Neural-network predictions

With ML-r²SCAN, we obtain for cubic PbTi3O4F6 (Fm-3m, no. 225) an αe of 5. With ML-r²SCAN, we obtain for tetragonal BeGa2GeN4 (I-42m, no. 121) an αe of 0.5. With ML-r²SCAN, we obtain for trigonal MnIn24Si23O72 (P312, no. 149) an αe of 2.0. Calculations on monoclinic LaGd3Ta12O36 (Cm, no. 8) with ML-r²SCAN yield an αe of 4. With ML-r2SCAN+rVV10 and r2SCAN, we obtain for hexagonal Sb2Ge3O9 (P63/m, no. 176) an αe of 2.8. With ML-r²SCAN, we obtain for tetragonal ZnP2 (P43212, no. 96) an αe of 0.19. Calculations on orthorhombic LuB3O6 (Pca21, no. 29) with ML-r²SCAN yield an αe of 4. Calculations on trigonal AlSiSe3 (P-31m, no. 162) with ML-r2SCAN+rVV10 and r2SCAN yield an αe of 0.5. With ML-r²SCAN, we obtain for orthorhombic NiCoCrNbO6 (Pna21, no. 33) an αe of 3.4. With ML-r²SCAN, we obtain for NiInO2 (Cc) an αe of 0.8. Calculations on orthorhombic KVWO6 (Pnma, no. 62) with ML-r²SCAN yield an αe of 6. With ML-r²SCAN, we obtain for Cs3Rb9Ga3FeO12 (R3m) an αe of 3.3.